# Approximate values from a learned model for possibly hypothetical materials

| Compound | Space group | Method | Electron effective mass [electron masses] |
|---|---|---|---|
| Fe2Ag2O3S | C2 | ML-DFT (r2SCAN) | 2.31 |
| CdCuSO6H2 | P21/m | ML-r²SCAN+rVV10 | 21.4 |
| PtK2S2 | Immm | ML-r²SCAN+rVV10 | 0.74 |
| OPF6 | Fm-3m | ML-DFT (r2SCAN) | 9.2 |
| GeV2O10As2 | P21/c | ML-r²SCAN+U | 6.8 |
| Al2SiS | I-42d | ML-HSE06 + spin-orbit coupling | 0.41 |
| LiKI2 | Cmcm | ML-r²SCAN+rVV10 | 0.35 |
| PdCuCl6 | C2/m | ML-r²SCAN+rVV10 | 4.5 |
| MoSnTiO7 | R-3c | ML-r²SCAN+rVV10 | 1.09 |
| YNaRb2Cl6 | Fm-3m | ML-r²SCAN+rVV10 | 1.76 |
| N2H8ReCl6 | Pnma | ML-r²SCAN+rVV10 | 4.7 |
| Mo4AlO8 | P-3 | ML-DFT (r2SCAN) | 10.1 |